These notes report only estimates from a machine-learned model of what the named methods would give, not calculations or measurements. Some random noise has been added.

For germanium on a host lattice site at the plane of contact between amorphous TaYO4 and Si(001) (remark: an idealized interface; a learned potential made the glass), the interfacial dopant segregation energy at the ML-r2SCAN level of theory is about -0.13 eV.
Applied to aluminum occupying one Ge site at the interface of ZrSi2 (C49) on Ge(001) (remark: an idealized interface), ML-r2SCAN gives the segregation energy per atom (most stable interface position minus a position inside the semiconductor) as -1.07 eV.
If you need the minimum segregation energy (interface minus semiconductor interior, at the most favourable site) for the Mo_i defect at the Si(001) face beneath a layer of TiAl2 (relaxed from COD 1528043) (remark: an idealized interface), ML-r2SCAN gives about -2.44 eV.
The ML-r2SCAN value of the interfacial segregation energy for magnesium on a host lattice site at the interface between Cr3Si and SiGe(001) (remark: an idealized interface) is -2.4 eV.
The ML-r2SCAN number for the bulk-to-interface segregation energy of the Be_Si substitutional defect sitting between the Sc3Si5 film and the SiGe(001) surface (remark: an idealized interface) is -1.87 eV.
The entry for the sodium interstitial at the interface between amorphous SixGe1−xO2 (x = 0.7) and Si(001) (remark: an idealized interface; a learned potential made the glass) records the ML-r2SCAN bulk-to-interface segregation energy as -4.6 eV.
Note on the ZrGe/Ge(110) interface with tin at a site normally held by Ge (remark: an idealized interface): best-site segregation energy (interface minus semiconductor interior) with ML-r2SCAN is -0.2 eV.
Method: ML-r2SCAN; property: segregation energy (minimum dopant energy over interface sites minus its energy within the semiconductor); structure: the Al_i defect at the amorphous Tm0.9Zn0.1O1.45/Ge(001) interface (remark: an idealized interface; a learned potential made the glass); value: about -8.7 eV.
Note on a single zirconium interstitial in the interfacial region of PtGe/Si(001) (remark: an idealized interface): segregation energy per atom (most stable interface position minus a position inside the semiconductor) with ML-r2SCAN is about -2.3 eV.
When an interface between ZrAs and Si(111) containing tellurium substituting for Si (remark: an idealized interface) is treated with ML-r2SCAN, the interfacial dopant segregation energy is about -0.9 eV.
The ML-r2SCAN prediction for the interfacial segregation energy (energy at the preferred interface site, taking the semiconductor interior as zero) of substitutional beryllium at an interface site in the Ti3Pt5/Si(110) stack (remark: an idealized interface) is -2.27 eV.
Density functional theory with ML-r2SCAN puts the interface segregation energy for boron at an interstitial site sitting between the La4Rh3 (relaxed from COD 1541074) film and the Si(111) surface (remark: an idealized interface) at about -3.4 eV.
For a single molybdenum interstitial at the junction of TiIr3 and Si(001) (remark: an idealized interface), we find the ML-r2SCAN dopant segregation energy (best interface site relative to the semiconductor interior, negative if the interface is preferred) to be about -2.32 eV.
ML-r2SCAN predicts the segregation energy (minimum dopant energy over interface sites minus its energy within the semiconductor) for Pt2Sn3 (relaxed from COD 1522860) on Si(110) with substitutional beryllium on the Si site at the interface (remark: an idealized interface) to be about -1.92 eV.
The ML-r2SCAN prediction for the dopant segregation energy (best interface site relative to the semiconductor interior, negative if the interface is preferred) of a single carbon interstitial at the interface between PtIn2 and Ge(001) (remark: an idealized interface) is -1.5 eV.
The entry for a single carbon interstitial at the junction of Al and Ge(111) (remark: an idealized interface) records the ML-r2SCAN interfacial segregation energy (energy at the preferred interface site, taking the semiconductor interior as zero) as -2.89 eV.
